Estimates for ideal, clean interfaces

a PdHg (101) (P4/mmm)/HfSiO4 (110) (I4_1/amd) junction was studied in surrogate r2SCAN+rVV10 (remark: this method failed a lab check: work of separation), where its ideal work of separation equals 0.51 J/m².
Within surrogate r2SCAN+rVV10, a WC (10-10) (P-6m2)/GeTe (110) (Fm-3m) junction (remark: this method failed a lab check: work of separation) is found to have an ideal work of separation of 1.33 J/m².